Rough figures, taken from calculations and perturbed at random.

Method: approximate r2SCAN+rVV10 with HSE06 band edges; property: electron barrier from the lower sheet into the upper; structure: a bilayer with BiI3 on top of InSe; value: -0.03 eV.
For substitutional Se on Si site 10 (5 Ti and 4 Si neighbors) in the film of the amorphous Ti0.50Si0.50/Si contact (sample 24), the shift of the electron barrier expected from approximate HSE06 + SOC is 0.08 eV.
With exchange and correlation described by approximate DFT (r2SCAN), the segregation energy per defect for the O-doped W Σ7(123) grain boundary (large-volume substitutional site) is -3.8 eV.
For reference, the approximate hybrid DFT (HSE06) metastable transition level below conduction band (0/-1) for a Ge substitutional on Si paired with a Si antisite on the N site in beta-silicon nitride (P63/m) (remark: Ge_Si–Si_N(0) can rearrange into a lower defect; Ge_Si–Si_N can rearrange into a lower defect) is 4.0 eV.
